Estimates, from a fitted model

For each compound: ML-estimated Debye characteristic temperature [kelvin]; ML-estimated shear modulus [GPa]
P0.3Mg0.7Pd1.25Sb: 212, 27.4
Ca2MnN2: 444, 47.9
Mn1.66Fe0.02Sn0.95Ge0.05: 305, 47.1
Pr2Os2O7: 428, 75
OPdSb2: 222, 27.4
Cd2Eu2P3: 256, 33.4
Co13Yb: 391, 72
B2CHf2Sm: 424, 114